A fitted model's guesses for materials that may not exist (not simulated directly)

We ran ML-r2SCAN+rVV10 on C9H10HoN3O9 (P-1) and found that its shear modulus G is 12.6 GPa.
When CaOs (P6322) is calculated with ML-DFT-PBEsol, the shear modulus G is 31.4 GPa.